Approximate values: calculated results with some random noise added.

As for the complex formed by a Fe dopant on a Ga site and an In dopant on a Ga site (FeGa–InGa) in β-Ga2O3, the E_bind for neutral defects (positive if bound) with approximate hybrid DFT (HSE06) comes out at 0.44 eV.
The approximate hybrid DFT (HSE06) result for the E_bind for neutral defects (positive if bound) of the complex formed by a Be dopant on a Ga site and a Cd dopant on a Ga site (BeGa–CdGa) in α-GaN is about 0.2 eV.
Result for F on O's site next to N on O's site in anatase TiO2 (I41/amd), approximate hybrid DFT (HSE06) level, E_bind for neutral defects (positive if bound): about 1.73 eV.
Result for the complex formed by a P dopant on a C site and a vacant C site (PC–VC) in 4H-SiC, approximate hybrid DFT (HSE06) level, E_bind for neutral defects (positive if bound): 1.8 eV.
Q: What is the approximate hybrid DFT (HSE06) E_bind for neutral defects (positive if bound) for the complex formed by a Lu dopant on a Hf site and a Sc dopant on a Hf site (LuHf–ScHf) in monoclinic HfO2? A: about 1.30 eV.
As for the complex formed by a vanadium dopant on a Si site and interstitial C in 4H-SiC, the E_bind for neutral defects (positive if bound) with approximate hybrid DFT (HSE06) comes out at 1.7 eV.
This section concerns the complex formed by a Li dopant on a Zn site and a vacant Zn site (LiZn–VZn) in wurtzite ZnO (P63mc, hexagonal) (remark: a level of Li_Zn(0) may be missing; Li_Zn probably holds its hole too weakly here), whose E_bind for neutral defects (positive if bound) in approximate hybrid DFT (HSE06) is about 1.2 eV.
At the approximate hybrid DFT (HSE06) level, the E_bind for neutral defects (positive if bound) for the complex formed by a F dopant on an O site and a vacant Sn site (FO–VSn) in tetragonal SnO is 1.24 eV.
Q: What is the approximate hybrid DFT (HSE06) E_bind for neutral defects (positive if bound) for B on N's site next to a vacancy of N in h-BN (P63/mmc)? A: about 1.8 eV.
Estimated E_bind for neutral defects (positive if bound) for the complex formed by a La dopant on a Zr site and a N dopant on an O site (LaZr–NO) in monoclinic ZrO2 (P21/c, monoclinic) (approximate hybrid DFT (HSE06)): 2.01 eV.
For a system consisting of the complex formed by a F dopant on a S site and a Ti dopant on a Mo site (FS–TiMo) in molybdenite (MoS2) (P63/mmc, hexagonal), the approximate hybrid DFT (HSE06) E_bind for neutral defects (positive if bound) is 1.52 eV.
System: the complex formed by a Si dopant on a Sc site and a Zr dopant on a Sc site (SiSc–ZrSc) in cubic Sc2O3 (Ia-3, cubic); functional: approximate hybrid DFT (HSE06); E_bind for neutral defects (positive if bound): 1.07 eV.
When the complex formed by a Si dopant on an Al site and an Y dopant on an Al site (SiAl–YAl) in wurtzite AlN (P63mc, hexagonal) is treated with approximate hybrid DFT (HSE06), the E_bind for neutral defects (positive if bound) is 0.58 eV.
The approximate hybrid DFT (HSE06) number for the E_bind for neutral defects (positive if bound) of the complex formed by a Re dopant on a W site and a vacant S site (ReW–VS) in 2H-WS2 (P63/mmc, hexagonal) (remark: the donor level of Re_W is probably too deep) is about 0.92 eV.
